{"compound": "amorphous Nb2O5–P2O5 (69 mol% Nb2O5, 31 mol% P2O5)", "method": "ML-r2SCAN with HSE06's shift", "remark": "a learned potential made the glass; this method failed a lab check", "estimated optical band gap (Tauc) [eV]": 4.20}
{"compound": "amorphous La59Hf25Y16 oxide", "method": "ML-r2SCAN with HSE06's shift", "remark": "a learned potential made the glass; this method failed a lab check", "estimated optical band gap (Tauc) [eV]": 5.23}
{"compound": "amorphous Hf0.48Al0.24Zr0.24Y0.04O0.82N0.7", "method": "ML-r2SCAN with HSE06's shift", "remark": "a learned potential made the glass; this method failed a lab check", "estimated optical band gap (Tauc) [eV]": 3.36}
{"compound": "amorphous Si0.52Y0.33B0.15O0.31N0.97", "method": "ML-r2SCAN with HSE06's shift", "remark": "a learned potential made the glass; this method failed a lab check", "estimated optical band gap (Tauc) [eV]": 4.03}
{"compound": "amorphous Zr48Ge18As34 (at.%)", "method": "ML-r2SCAN with HSE06's shift", "remark": "a learned potential made the glass; this method failed a lab check", "estimated optical band gap (Tauc) [eV]": 2.42}
{"compound": "amorphous Ag24Si54S22 (at.%)", "method": "ML-r2SCAN with HSE06's shift", "remark": "a learned potential made the glass; this method failed a lab check", "estimated optical band gap (Tauc) [eV]": 0.96}
{"compound": "amorphous As62Te11Se27 (at.%)", "method": "ML-r2SCAN with HSE06's shift", "remark": "a learned potential made the glass; this method failed a lab check", "estimated optical band gap (Tauc) [eV]": 1.01}
{"compound": "amorphous Si22Sb9Te41Se28", "method": "ML-r2SCAN with HSE06's shift", "remark": "a learned potential made the glass; this method failed a lab check", "estimated optical band gap (Tauc) [eV]": 1.26}
{"compound": "amorphous Al18Te31Se51 (at.%)", "method": "ML-r2SCAN with HSE06's shift", "remark": "a learned potential made the glass; this method failed a lab check", "estimated optical band gap (Tauc) [eV]": 0.88}
{"compound": "amorphous ZrO2–Na2O–B2O3–GeO2 (54.8 mol% ZrO2, 17.8 mol% Na2O, 9.6 mol% B2O3, 17.8 mol% GeO2)", "method": "ML-r2SCAN with HSE06's shift", "remark": "a learned potential made the glass; this method failed a lab check", "estimated optical band gap (Tauc) [eV]": 5.38}
{"compound": "amorphous Ti49K39Lu12 oxide", "method": "ML-r2SCAN with HSE06's shift", "remark": "a learned potential made the glass; this method failed a lab check", "estimated optical band gap (Tauc) [eV]": 4.51}
{"compound": "amorphous Ta2O5–Nb2O5–Sc2O3–HfO2 (46.2 mol% Ta2O5, 39.4 mol% Nb2O5, 6.7 mol% Sc2O3, 7.7 mol% HfO2)", "method": "ML-r2SCAN with HSE06's shift", "remark": "a learned potential made the glass; this method failed a lab check", "estimated optical band gap (Tauc) [eV]": 4.36}